ML-HSE06 with spin-orbit coupling where it matters gives Rh2Ga4O9 (space group C2/m) an effective mass of electrons of 0.82 m₀.

ML-r2SCAN meta-GGA gives La2OS2 (space group Cmc21) an effective mass of electrons of 0.78 m₀.

ML-r²SCAN+U gives NaSn2MoF8 (space group P-1) an effective mass of electrons of 0.87 m₀.

ML-r²SCAN+rVV10 gives C4H2Y2O2TeTl2 (space group No. 14) an effective mass of electrons of 0.74 m₀.